Formula  Symmetry  Method  Vibrational free energy at 100 K [meV/atom]
Ga₂MnSiO₆  C2/c  ML-r2SCAN+U  77.4
Ga₃Na₄Si₃O₁₂Br sodalite  -  ML-r2SCAN meta-GGA  73.8